Calculated results with some random noise added

approximate HSE06 predicts that the N-on-O substitution and Sr on the La sublattice on neighbouring sites in hexagonal La2O3 (space group P-3m1) (remark: N_O–Sr_La(+6) may not be converged; the host may rearrange around N_O–Sr_La(+4); N_O–Sr_La(+4) may not be converged) has a transition level above valence band (+6/+4) of 0.51 eV. approximate HSE06 gives a complex of C substituting for O and the N-on-O substitution at nearest-neighbour separation in HfO2 (space group Pca21) a thermodynamic +1/0 level above the valence band of 3.09 eV. approximate HSE06 gives a single As atom replacing C in the first coordination shell of an extra C atom between lattice sites in diamond a 0/-1 level relative to the VBM of 4.25 eV. approximate HSE06 predicts that the La_Zr-Sr_Hf pair in HfZrO4 (space group Pc) (an ordered alloy) has a 0/-1 level relative to the VBM of 0.46 eV. approximate HSE06 gives the 1NN complex of interstitial H with a single N atom replacing O in hafnon, HfSiO4 a +2/0 level relative to the VBM of 1.27 eV. approximate HSE06 predicts that a nearest-neighbor pair of a Zr atom occupying an Al site and a F atom occupying an O site in alpha-Al2O3 (space group R-3c) has a ε(+1/0) above the valence band maximum of 6.77 eV. approximate HSE06 predicts that the first-neighbour pair formed by the In monovacancy and the Sn-on-In substitution in InGaZnO4 (space group P2/m) (an ordered alloy) (remark: the host may rearrange around Sn_In–v_In(+1)) has a location of ε(+1/-1) above the valence band edge of 1.12 eV. approximate HSE06 gives the nearest-neighbour pair of the Si monovacancy and one H atom in an interstitial position in orthorhombic Si2N2O (remark: the host may rearrange around v_Si–H_i(-1)) an energy of the -1/-2 transition above the valence band top of 2.48 eV. approximate HSE06 predicts that the As vacancy in zinc-blende BAs (remark: v_As(0) can rearrange into a lower defect; v_As(-1) can rearrange into a lower defect) has a location of ε(0/-1) above the valence band edge of 0.95 eV. approximate HSE06 gives phosphorus on the carbon site beside nitrogen replacing a carbon atom in 4H-SiC a ε(+1/0) − E_V of 2.39 eV. approximate HSE06 gives a complex of substitutional C on the N sublattice and interstitial O in β-Si3N4 (remark: the host may rearrange around C_N–O_i(-3)) a E(-1/-3) − E_VBM of 3.71 eV. approximate HSE06 predicts that B on Si's site next to F on O's site in α-quartz SiO2 (remark: B_Si–F_O(-2) has rearranged away from the named sites) has a ε(0/-2) above the valence band maximum of 7.09 eV. approximate HSE06 predicts that carbon on the gallium site paired with a missing gallium atom in wurtzite GaN has a ε(-1/-2) − E_V of 1.65 eV. approximate HSE06 gives Mg in place of one In atom paired with a Zn atom occupying an In site in bixbyite In2O3 a 0/-2 level, VBM-referenced of 1.75 eV. approximate HSE06 gives Si on Y's site in cubic Y2O3 (space group Ia-3) a transition level above valence band (+1/-1) of 4.87 eV. approximate HSE06 gives the nearest-neighbour pair of the N_B substitutional defect and an interstitial H atom in bulk hexagonal BN a ε(+1/0) − E_V of 2.75 eV. approximate HSE06 gives Al substituting for Si immediately neighbouring Al at a site normally held by Si in silicon a transition level above valence band (0/-1) of 0.09 eV. approximate HSE06 gives the first-neighbour pair formed by the Al_Sn substitutional defect and one N atom in place of a host O atom in rutile SnO2 (space group P42/mnm) (remark: Al_Sn–N_O(+3) has rearranged away from the named sites) a thermodynamic charge transition level (+4/+3) from the valence band of 0.78 eV. approximate HSE06 gives W on Zr's site in monoclinic ZrO2 (space group P21/c) a ε(0/-1) − E_V of 3.93 eV. approximate HSE06 gives a complex of La in place of one Ca atom and an Y atom occupying a Ca site in fluorite CaF2 (remark: the host may rearrange around La_Ca–Y_Ca(-1); the host may rearrange around La_Ca–Y_Ca(-2); at or just beyond a band edge in HSE06) a -1/-2 charge-state transition energy above the VBM of 9.22 eV. approximate HSE06 predicts that interstitial N next to interstitial N in wurtzite AlN has a thermodynamic charge transition level (+2/+1) from the valence band of 2.14 eV. approximate HSE06 predicts that sulfur in place of one oxygen atom in α-quartz GeO2 (space group P3121) (remark: the host may rearrange around S_O(+2)) has a transition level above valence band (+2/+1) of 0.99 eV. approximate HSE06 predicts that titanium replacing a magnesium atom beside boron in place of one magnesium atom in MgO (space group Fm-3m) (remark: B_Mg–Ti_Mg(-2) has rearranged away from the named sites; the host may rearrange around B_Mg–Ti_Mg(-2); some electrons of B_Mg–Ti_Mg(-2) may be the host's own; B_Mg–Ti_Mg can rearrange into a lower defect) has a -1/-2 ionization level above the VBM of 5.42 eV. approximate HSE06 gives the C_Ge-Li_i complex in Ge-I (remark: the host may rearrange around C_Ge–Li_i(-1); at or just beyond a band edge in HSE06) a +1/-1 ionization level above the VBM of 0.93 eV.